# Learned estimates of DFT results for real and hypothetical materials (not first-principles results)

Within ML-DFT (r2SCAN), orthorhombic Sr3Be3Ga2N6 (Pca2_1) is found to have a shear modulus of 66 GPa.
a (010)-oriented monoclinic Y3Co2Ge4 surface (C2/m) was studied in ML-DFT (r2SCAN), where its work function equals 3.8 eV.
A dilute La dopant in tetragonal V (I4_1/amd) was studied in ML-DFT (r2SCAN), where its heat of solution from its element equals 3.6 eV.
a Sb(0001)/Ti-terminated CaTiO3(010) stack was studied in ML-r²SCAN+rVV10 with HSE06 band edges, where its electron barrier equals 1.0 eV.
orthorhombic Ti2MnPd5 (Cmcm) was studied in ML-DFT (r2SCAN), where its energy of formation equals -0.6 eV per atom.
a (110)-oriented orthorhombic Y2Co3 surface (Immm) was studied in an ML model of the study of adsorption in HSE06+D4 (starting from r²SCAN's structures), where its adsorption energy of S by HSE06+D4 equals -3.5 eV.
Ta6NbPt (Amm2) was studied in ML-DFT (r2SCAN), where its plasma frequency equals 5.2 eV.
Within ML-r²SCAN+rVV10 on a learned potential's paths, K vacancy migration in monoclinic K2Zn3S4 (P2/c) (ion charge: 2, path: the easiest) is found to have a migration barrier of 0.6 eV.
Within ML-DFT (r2SCAN), the Al_N + N_Al antisite pair in hexagonal SrAl2N2 (P6_3/mmc) (charge: 0) is found to have an energy to exchange two nearby atoms of 8.4 eV.
Within ML-DFT (r2SCAN), tetragonal GaSb2Zn9 (I4_1/amd) is found to have a plasma frequency of 4.4 eV.
Within ML-r²SCAN with HSE06 band edges, a ZrH contact on 4H-SiC(000-1) (remark: this method failed a lab check) is found to have an electron barrier of 1.5 eV.
Within ML-hybrid DFT (HSE06), C15H11BrO3S (P-1) is found to have an electronic permittivity of 3.0.